# Machine-learning estimates for materials that may not exist (not simulated directly)

crystal, method, remark, W_sep [J/m^2]
Bi₄Se₃(0001) on GaP(100), ML-r2SCAN+rVV10, this method failed a lab check, 0.54